# Surrogate-model predictions for known or invented materials (not calculations)

Q: What does ML-r2SCAN give for a (201̄)-oriented surface of Ba₃GeN in C2/m, monoclinic?
A: The surface energy is 0.4 J/m2.

Q: What does ML-r2SCAN give for a (100)-oriented surface of molybdenum carbide (MoC) in Fm3̄m, cubic?
A: The surface energy is 0.9 J/m2.

Q: What does ML-r2SCAN give for a (114)-oriented surface of CsP₃OsPt₃ in Pmmm, orthorhombic?
A: The surface energy is 0.6 J/m2.

Task: estimate the ML-r2SCAN result for a (0001)-oriented surface of Zr-Al-Ir compound Zr₂Al₂Ir in P3̄m1, trigonal.
Answer: surface energy 1.7 J/m2

Task: estimate the ML-r2SCAN result for the (001) surface of HfTi2TaAl2N2 in P21/m.
Answer: surface energy 1.8 J/m2

Task: estimate the ML-r²SCAN+rVV10 result for a (101̄)-oriented surface of BaMgSiS₄ in C2/c, monoclinic.
Answer: surface energy 0.5 J/m2

Q: What does ML-r2SCAN give for a (0001)-oriented surface of Y-Ni compound Y₂Ni₁₇ in R3̄m, rhombohedral?
A: The surface energy is 2.1 J/m2.

Q: What does ML-r2SCAN give for the (100) surface of ZrTi5O12 in Cm?
A: The surface energy is 0.9 J/m2.

Q: What does ML-r²SCAN+rVV10 give for a (102̄)-oriented surface of As₂Te₃ in P2₁/c, monoclinic?
A: The surface energy is 0.3 J/m2.

Q: What does ML-r2SCAN give for a (201)-oriented surface of calcium tin selenide (CaSnSe₂) in P4/mmm, tetragonal?
A: The surface energy is 0.4 J/m2.

Task: estimate the ML-r2SCAN result for a (111)-oriented surface of zirconium palladium telluride (ZrPdTe) in Pnma, orthorhombic.
Answer: surface energy 0.8 J/m2

Q: What does ML-r2SCAN give for a (010)-oriented surface of copper fluoride (CuF) in P2₁/m, monoclinic?
A: The surface energy is 0.2 J/m2.

Q: What does ML-r2SCAN give for a (110)-oriented surface of Tc-Fe compound Tc₁₂Fe₁₇ in I4̄3m, cubic?
A: The surface energy is 2.6 J/m2.

Q: What does ML-r²SCAN+rVV10 give for a (100)-oriented surface of tin selenide (SnSe₂) in Pa3̄, cubic?
A: The surface energy is 0.2 J/m2.

Task: estimate the ML-PBEsol result for the (001) surface of Ta4RuRh5 in P-1.
Answer: surface energy 2.6 J/m2

Q: What does ML-r²SCAN+rVV10 give for a (211)-oriented surface of niobium thallium tungsten oxide (NbTlW₃O₁₂) in I4/mmm, tetragonal?
A: The surface energy is 0.7 J/m2.

Task: estimate the ML-r2SCAN result for the (010) surface of NaAlTi3O8 in Cm.
Answer: surface energy 1.1 J/m2

Q: What does ML-r²SCAN+U give for a (101)-oriented surface of K₂CrOF₅ in Cmcm, orthorhombic?
A: The surface energy is 0.2 J/m2.

Task: estimate the ML-r²SCAN+rVV10 result for a (010)-oriented surface of zirconium niobium antimonide (ZrNbSb) in Pnma, orthorhombic.
Answer: surface energy 1.8 J/m2

Q: What does ML-r²SCAN+D4 give for the (001) surface of Ga2Si4O11 in P-1?
A: The surface energy is 0.2 J/m2.

Q: What does ML-r2SCAN give for the (20-5) surface of Y2Pd2Ag3 in C2/m?
A: The surface energy is 1.1 J/m2.

Task: estimate the ML-r²SCAN+rVV10 result for a (011̄2)-oriented surface of barium strontium platinum silicide (BaSrPtSi) in R3m, rhombohedral.
Answer: surface energy 0.6 J/m2

Q: What does ML-r2SCAN give for the (11-20) surface of Na3CaLaAl3Sn5 in P3m1?
A: The surface energy is 0.6 J/m2.

Task: estimate the ML-r²SCAN+rVV10 result for a (31̄1)-oriented surface of cesium silver zirconium telluride (CsAgZrTe₃) in P1, triclinic.
Answer: surface energy 0.3 J/m2